Output of a DFT surrogate for possibly hypothetical materials (not simulated directly)

Calculations on Ca3ZnON2 [No. 123] with ML-DFT-r2SCAN yield a static dielectric constant of 15.0.
Calculations on dysprosium stannate [No. 227] with ML-DFT-HSE06 yield a static dielectric constant of 18.3.